Estimates, from a fitted model

Columns: ML-estimated E_g [electron volts]; ML-estimated melting temperature [K]; ML-estimated hardness H [GPa]; ML-estimated formation enthalpy [eV/atom]
Cu2Cl1.7Br0.3O 1.88, 812, 1.83, -0.77
K1.85Rb0.15ZnGe2Se6 2.18, 900, 1.70, -0.80
Al(TaO3)3 4.26, 1968, 11.9, -3.13
K2Ga2TeS3 (C2, no. 5) 2.83, 1074, 1.59, -1.12
K1.9Tl0.1ZnSn2Se6 (P4/ncc, no. 130) 1.84, 898, 1.39, -0.81
EuYCuTe3 1.21, 1399, 1.74, -1.37
Ba4Ga0.95In0.05AgSe6 2.29, 1447, 2.36, -1.71
NaBr0.92Cl0.08 6.89, 982, 0.152, -1.88
CsZn1.96Cu0.04BBr2O3 5.63, 1064, 2.65, -1.97
W0.85S0.15O2 1.40, 1496, 9.6, -2.01
Zn1.6Co0.4Te3O8 3.26, 1032, 3.43, -1.32
HfHo2Se2S3 1.24, 1837, 3.47, -2.03
Rb4(ZrSe5)3 1.82, 1063, 1.35, -1.13
ZnS0.9Se0.1 3.36, 1796, 2.02, -1.04
CrPPtO6 2.11, 1573, 12.1, -1.79
CaZn2GaN3 2.14, 1572, 9.3, -0.56